Estimated by a model fitted to DFT

Pnma IrGe(011) on Fd-3m Bi2Sn2O7(110)
functional: ML-r2SCAN+rVV10
remark: this method failed a lab check: work of separation
ideal work of separation: 1.26 J/m2

Cd(0001) on La-ended La2SiO5(010) (X1 oxyorthosilicate structure)
functional: ML-r2SCAN+rVV10
remark: this method failed a lab check: a work of adhesion's change between two substrates
ideal work of separation: 0.59 J/m2